Surrogate-model predictions

Q: What does estimated r2SCAN+rVV10 give for tetragonal Rb2CaH4(001) on PbFCl-type CaHBr(001)?
A: The work of separation is 0.15 J m⁻².

Q: What does estimated r2SCAN+rVV10 give for Pm-3m YPd3(111) on R-3m Bi(0001)?
A: The work of separation is 1.53 J m⁻².

Q: What does estimated r2SCAN+rVV10 give for fcc Co(111) on cubic SrMg(100)?
A: The work of separation is 2.41 J m⁻².

Q: What does estimated r2SCAN+rVV10 give for cubic LaSe(100) on SiC(100) [F-43m] (remark: this method failed a lab check: work of separation)?
A: The work of separation is 3.39 J m⁻².

Task: estimate the estimated r2SCAN+rVV10 result for palmierite-type Sr3V2O8(0001) on GaSe(0001) [P6_3/mmc].
Answer: work of separation 0.29 J m⁻²

Q: What does estimated r2SCAN+rVV10 give for Fm-3m NaH(100) on F-43m InSb(100)?
A: The work of separation is 0.44 J m⁻².

Task: estimate the estimated r2SCAN+rVV10 result for tetragonal ZrS(001) on tetragonal Sr2Nb5O9(001).
Answer: work of separation 0.91 J m⁻²

Task: estimate the estimated r2SCAN+rVV10 result for AlB2-type YSi2(10-10) on rhombohedral KYS2(0001) (remark: this method failed a lab check: work of separation).
Answer: work of separation 0.28 J m⁻²

Task: estimate the estimated r2SCAN+rVV10 result for P63/mmc Sr(10-10) on P63/mmc Hf(0001).
Answer: work of separation 1.75 J m⁻²

Q: What does estimated r2SCAN+rVV10 give for monoclinic Ni3Sn4(20-1) on cubic CoGa(110)?
A: The work of separation is 2.54 J m⁻².

Q: What does estimated r2SCAN+rVV10 give for AlB2-type YSi2(10-11) on cubic SrF2(111) (remark: this method failed a lab check: work of separation)?
A: The work of separation is 0.51 J m⁻².

Q: What does estimated r2SCAN+rVV10 give for Fm-3m ErAs(100) on Pnma Ru4Si3(001)?
A: The work of separation is 2.33 J m⁻².

Task: estimate the estimated r2SCAN+rVV10 result for hexagonal Tb(0001) on cubic BaF2(111) (remark: this method failed a lab check: work of separation).
Answer: work of separation 0.51 J m⁻²

Task: estimate the estimated r2SCAN+rVV10 result for Pm-3m Pd3Sn(111) on P-3m1 MgBe2N2(0001) (remark: this method failed a lab check: work of separation).
Answer: work of separation 1.57 J m⁻²

Q: What does estimated r2SCAN+rVV10 give for proustite Ag3AsS3(11-20) on rhombohedral MgAl2Se4(0001)?
A: The work of separation is 0.25 J m⁻².

Task: estimate the estimated r2SCAN+rVV10 result for R-3m HgIn(01-12) on P21/c MoO2(010).
Answer: work of separation 0.89 J m⁻²

Q: What does estimated r2SCAN+rVV10 give for P4/mcc NbTe4(110) on I4/mmm In(110)?
A: The work of separation is 0.69 J m⁻².

Task: estimate the estimated r2SCAN+rVV10 result for cubic PtSn2(111) on B2 YAg(111).
Answer: work of separation 2.29 J m⁻²

Task: estimate the estimated r2SCAN+rVV10 result for hexagonal AuSn(0001) on L12 Ni3Si(111).
Answer: work of separation 2.62 J m⁻²

Q: What does estimated r2SCAN+rVV10 give for P4/mbm Nb3B2(100) on P-3m1 ZrS2(0001) (remark: this method failed a lab check: work of separation)?
A: The work of separation is 1.91 J m⁻².

Task: estimate the estimated r2SCAN+rVV10 result for hexagonal Zn(0001) on trigonal CaZn2P2(0001) (remark: this method failed a lab check: work of separation).
Answer: work of separation 0.91 J m⁻²

Task: estimate the estimated r2SCAN+rVV10 result for δ-Ni2Si(101) on tetragonal Ba2OTe(001) (remark: this method failed a lab check: work of separation).
Answer: work of separation 1 J m⁻²

Task: estimate the estimated r2SCAN+rVV10 result for monoclinic Ta2Te3(20-1) on tetragonal PdHg(101).
Answer: work of separation 0.79 J m⁻²

Task: estimate the estimated r2SCAN+rVV10 result for I-42d CuInS2(101) on Pm-3m PbTiO3(110).
Answer: work of separation 0.73 J m⁻²

Q: What does estimated r2SCAN+rVV10 give for Pt(111) on a Li-ended γ-LiAlO2-type LiAlO2(101) substrate (remark: this method failed a lab check: a work of adhesion's change between two substrates)?
A: The work of separation is 0.82 J m⁻².

Q: What does estimated r2SCAN+rVV10 give for tetragonal ZrSiSe(001) on C40 NbGe2(0001)?
A: The work of separation is 0.91 J m⁻².

Task: estimate the estimated r2SCAN+rVV10 result for body-centered tetragonal In(110) on C15 LuIr2(100).
Answer: work of separation 2.73 J m⁻²

Q: What does estimated r2SCAN+rVV10 give for cubic Ge(110) on monoclinic Gd3BiO3(100)?
A: The work of separation is 1.24 J m⁻².

Q: What does estimated r2SCAN+rVV10 give for CrB-type TaB(010) on rhombohedral CaCN2(01-12) (remark: this method failed a lab check: work of separation)?
A: The work of separation is 1.45 J m⁻².

Task: estimate the estimated r2SCAN+rVV10 result for cubic Pd3Sn(111) on C15 MgCu2(111).
Answer: work of separation 3.06 J m⁻²

Q: What does estimated r2SCAN+rVV10 give for Pm-3n V3Sb(110) on P-4m2 Ga2AsP(100) [zincblende (110)] (remark: this method failed a lab check: work of separation)?
A: The work of separation is 4.01 J m⁻².

Q: What does estimated r2SCAN+rVV10 give for cubic ZrN(100) on cubic Ca3SnO(100) (remark: this method failed a lab check: work of separation)?
A: The work of separation is 0.86 J m⁻².